Estimated by a model fitted to DFT

Within ML-predicted r2SCAN+rVV10, Ba(110) on In2O3(0001) (corundum structure) (remark: this method failed a lab check: a work of adhesion's change between two substrates) is found to have a work of separation of 2.46 J/m². Within ML-predicted r2SCAN+rVV10, R-3 MgTiO3(0001) on Pa-3 RuTe2(111) is found to have a work of separation of 0.5 J/m². Within ML-predicted r2SCAN+rVV10, an α-Al(111)/A15 Nb3Te(110) stack is found to have a work of separation of 4.47 J/m². Within ML-predicted r2SCAN+rVV10, a NaCl-type NdTe(100)/anti-ThCr2Si2-type Gd2BiO2(001) stack is found to have a work of separation of 1.72 J/m². a hexagonal YSi2(11-20)/cubic LuPd(100) stack was studied in ML-predicted r2SCAN+rVV10, where its work of separation equals 2.55 J/m². Within ML-predicted r2SCAN+rVV10, an orthorhombic SrSn(111)/tetragonal PtS(110) stack (remark: this method failed a lab check: work of separation) is found to have a work of separation of 2.17 J/m². P63/mmc Mg(0001) on P-4m2 AlGaAs2(100) [zincblende (110)] was studied in ML-predicted r2SCAN+rVV10 (remark: this method failed a lab check: work of separation), where its work of separation equals 1.07 J/m². Within ML-predicted r2SCAN+rVV10, a rhombohedral LaSb5O12(10-14)/pyrochlore Gd2Ti2O7(110) stack is found to have a work of separation of 1.06 J/m². Within ML-predicted r2SCAN+rVV10, a monoclinic Co2Al9(101)/hexagonal K3Bi(10-10) stack (remark: this method failed a lab check: work of separation) is found to have a work of separation of 0.97 J/m². Within ML-predicted r2SCAN+rVV10, a tetragonal MnAl(201)/monoclinic Ga2Se3(010) stack (remark: this method failed a lab check: work of separation) is found to have a work of separation of 1.43 J/m². a cubic HfRu(100)/MAX-phase Ti2GaN(10-10) stack was studied in ML-predicted r2SCAN+rVV10, where its work of separation equals 2.92 J/m². an orthorhombic NiGe(101)/monoclinic La2SiO5(100) stack was studied in ML-predicted r2SCAN+rVV10 (remark: this method failed a lab check: work of separation), where its work of separation equals 0.99 J/m². Within ML-predicted r2SCAN+rVV10, a TaN(10-10) [P-6m2]/hexagonal Y5Ge3(0001) stack is found to have a work of separation of 1.93 J/m². Within ML-predicted r2SCAN+rVV10, R-3m Sr2NI(11-20) on Pnma Ca2Ge(001) is found to have a work of separation of 0.82 J/m². Within ML-predicted r2SCAN+rVV10, Immm RbO(011) on C2/c Ta2O5(100) is found to have a work of separation of 0.5 J/m². Within ML-predicted r2SCAN+rVV10, a hexagonal YGa2(10-11)/hexagonal YSi2(11-20) stack is found to have a work of separation of 1.59 J/m². Within ML-predicted r2SCAN+rVV10, a CuAu-type NbIr(101)/rhombohedral LaCuO2(01-12) stack (remark: this method failed a lab check: work of separation) is found to have a work of separation of 1.86 J/m². Within ML-predicted r2SCAN+rVV10, R-3c Ga2O3(01-12) on R-3 ZnSnF6(01-12) is found to have a work of separation of 0.99 J/m². an orthorhombic Cr3C2(001)/TiO2(112) [I41/amd] stack was studied in ML-predicted r2SCAN+rVV10 (remark: this method failed a lab check: work of separation), where its work of separation equals 2.29 J/m². Fd-3m Ti2C(100) on Pm-3m ZrRh3(100) was studied in ML-predicted r2SCAN+rVV10, where its work of separation equals 4.39 J/m². an orthorhombic Ti3B4(001)/tetragonal AgGaSe2(101) stack was studied in ML-predicted r2SCAN+rVV10 (remark: this method failed a lab check: work of separation), where its work of separation equals 2.17 J/m². Within ML-predicted r2SCAN+rVV10, Fm-3m KCl(110) on Pnnm FeSe2(101) is found to have a work of separation of 0.32 J/m². Within ML-predicted r2SCAN+rVV10, I4/mcm Mo5Si3(110) on Pbam Y4C5(010) is found to have a work of separation of 3.62 J/m². Within ML-predicted r2SCAN+rVV10, a cubic Ni3Ge(110)/hexagonal YGa2(10-11) stack is found to have a work of separation of 3.39 J/m². Within ML-predicted r2SCAN+rVV10, Fm-3m Ir(111) on I-42d CuInSe2(110) (remark: this method failed a lab check: work of separation) is found to have a work of separation of 1.95 J/m². an orthorhombic CaAg(001)/orthorhombic LaInO3(110) stack was studied in ML-predicted r2SCAN+rVV10 (remark: this method failed a lab check: work of separation), where its work of separation equals 1.83 J/m². an orthorhombic perovskite GdGaO3(100)/C-type Gd2O3(110) stack was studied in ML-predicted r2SCAN+rVV10, where its work of separation equals 1.26 J/m². a hexagonal Pt2Ge(10-10)/marcasite-type NiSb2(010) stack was studied in ML-predicted r2SCAN+rVV10, where its work of separation equals 2.02 J/m². Within ML-predicted r2SCAN+rVV10, a trigonal NiTe2(0001)/cubic TiIr3(100) stack is found to have a work of separation of 2.72 J/m². Within ML-predicted r2SCAN+rVV10, a hexagonal La(0001)/face-centered cubic Ag(100) stack is found to have a work of separation of 2.13 J/m². Within ML-predicted r2SCAN+rVV10, a cubic NbO(110)/orthorhombic CaB2O4(001) stack (remark: this method failed a lab check: work of separation) is found to have a work of separation of 1.19 J/m². Within ML-predicted r2SCAN+rVV10, Fm-3m K2Se(111) on P4/nmm BiOCl(001) is found to have a work of separation of 0.22 J/m².